Machine-learning estimates, not calculations

When P(i) with charge +3 in bulk 2H-MoS2 is calculated with estimated HSE06, the migration energy is 1.37 eV.
We ran ML-estimated r2SCAN on interstitially diffusing W, q = 0 in Cu2O (Pn-3m) (cuprite) and found that its migration barrier is 1.3 eV.
When Lu_Ti with a neighbouring V_Ti in charge state -5 in TiO2 (anatase) is calculated with ML-r2SCAN, the long-range migration barrier is 2.36 eV.
We ran surrogate HSE06 on vacancy-assisted Mn on C sites (with V_C) in charge state -1 in 4H-SiC and found that its migration barrier is 4.37 eV.
We ran ML-predicted r2SCAN on W on the Ga site paired with a Ga vacancy in charge state 0 in GaN (P63mc) (wurtzite) and found that its rate-limiting migration barrier is 3.01 eV.
When Sn migration by the interstitial mechanism in CdTe (F-43m) (zinc-blende, charge 0) is calculated with surrogate r2SCAN, the migration barrier is 0.65 eV.
When Au_Si bound to a nearest-neighbour Si vacancy in CoSi2 (Fm-3m) (fluorite-type) is calculated with ML-predicted r2SCAN, the migration barrier is 1.94 eV.
When interstitial C atoms in the -2 charge state in zinc-blende InP is calculated with ML-r2SCAN, the energy barrier for diffusion (excluding formation) is 1.38 eV.
When Sn migration by the interstitial mechanism in ZnS (F-43m) (zinc-blende, charge +4) is calculated with surrogate r2SCAN, the migration barrier is 1.8 eV.
When Ta migration by the interstitial mechanism in AlAs (F-43m) (zinc-blende, charge +4) is calculated with estimated HSE06, the migration barrier is 2.02 eV.
When migration of interstitial lanthanum in Si (Fd-3m) (diamond-cubic, charge +1) is calculated with surrogate r2SCAN, the migration energy is 1.47 eV.
When Si_As + V_As complex in charge state -2 in InGaAs2 (ordered zinc-blende) is calculated with estimated r2SCAN, the kinetic barrier to long-range diffusion is 2.46 eV.